Rough figures, taken from calculations and perturbed at random

Within approximate HSE06, a Ca–S defect pair (Ca_Hf–S_O) in monoclinic HfO2 (remark: Ca_Hf–S_O(+4) may not be converged) is found to have a transition level (4+/2+) above Ev of 0.85 eV.